Estimates, from a fitted model

# ML-estimated zero-frequency dielectric constant; ML-estimated formation enthalpy [eV atom⁻¹]; ML-estimated band gap [eV]
Fe0.4Co1.6O3 = 14 -1.3 1.26
Ca4YFe3O10 = 19 -2.8 2.24
cubic Fe1.12Cr1.88O4 (Fd-3m, no. 227) = 13 -2.1 2.38
KMn2NbO7 = 18 -2.3 1.92
Sr2BaCl2O2 = 11 -3.1 5.26
Ag1.03Li0.97MoO4 = 8 -1.7 3.32
Sr2Hf(SiO4)2 = 11 -3.5 6.43
Mn2NbPbO6 = 46 -2.2 1.94